A machine-learned model estimated all of the following values to approximate the stated functional; they are not calculations or measurements. Some random noise has been added.

Our ML-r2SCAN estimate of the bulk-to-interface transfer energy (dopant energy at the best interface site minus that in the semiconductor) for the N interstitial where PtGe meets Si(111) (remark: an idealized interface) is -0.63 eV.
For a cluster of two N and two B substituted next to a vacancy in diamond-cubic Ge (Fd-3m) (remark: all defects neutral), the ML-HSE06 overall binding energy is about 3.75 eV.
The table lists the ML-r2SCAN segregation energy (energy change on moving the dopant from inside the semiconductor to its most stable interface site) for one N atom in place of a host Ge atom at the buried interface of Cd (hcp)-covered Ge(100) (remark: an idealized interface) as -1.6 eV.
For the binding energy E$_{b}$ (positive = bound) for neutral pair from neutral constituents of a ruthenium-on-aluminum substitution paired with a lithium interstitial in rhombohedral perovskite LaAlO$_{3}$, ML-HSE06 yields about 0.6 eV.
With exchange and correlation described by ML-HSE06, the binding energy for neutral pair from neutral constituents (> 0 is attractive) for Te on O's site next to interstitial Sc in cubic Sc2O3 (Ia-3) is 0.16 eV.
Property: binding energy (positive if they attract) (between neutral defects); system: a Nb$_{\mathrm{W}}$-Ta$_{\mathrm{i}}$ pair in tungstenite (WS$_{2}$) (P6$_{3}$/mmc); ML-HSE06 value: about 1.5 eV.
Next is a single Cu interstitial bound to the In3V complex in diamond-cubic germanium (Fd-3m), where ML-HSE06 puts the trapping energy (energy released when the neutral cluster binds one more neutral interstitial) at about 1.9 eV.
In this work, the binding energy (positive if they attract) (between neutral defects) for Hf on Ce's site next to interstitial F in ceria (CeO2) (Fm-3m) at the ML-HSE06 level is 2.9 eV.
Estimated work of adhesion (energy per area to part the interface into relaxed surfaces, leaving the impurity where the energy is lower) for Pb(001) in contact with TaN-terminated ε-TaN-structured TaN(11-21) across an interface containing O at a coverage of 0.89 ML (remark: this method has passed no lab check, and failed one on pairs that react) (ML-r2SCAN+rVV10): about 0.84 J/m².
If you need the relaxed adhesion energy (work per area to split the interface, minimized over which surface keeps the impurity) for the Tl(0001)-on-Pd2Si(0001) interface carrying 1/4 ML of N (remark: not checked against measurements), ML-r2SCAN gives 1.6 J/m².
The ML-r2SCAN value of the segregation energy per atom (most stable interface position minus a position inside the semiconductor) for VN on Si(110) with the Mn interstitial at the interface (remark: an idealized interface) is -1.6 eV.
Based on ML-HSE06, the interstitial-to-cluster binding energy for an extra H atom between lattice sites trapped by the vacancy-dopant cluster B3V in Si (silicon) (remark: all defects neutral) is estimated at 2.9 eV.
If ML-r2SCAN+rVV10 is used for CuAu(101) bonded to B-terminated NbB2(0001) with C at a dose of 1.2e15 cm^-2 in between (remark: this method has passed no lab check, and failed one on pairs that react), the resulting relaxed work of separation (impurity left on the energetically preferred surface) is 0.97 J/m².
At the ML-HSE06 level, the binding energy Eb (> 0 is attractive) for neutral pair from neutral constituents for a Te–O defect pair (Te_O–O_i) in alpha-Al2O3 (R-3c) is about 1.1 eV.
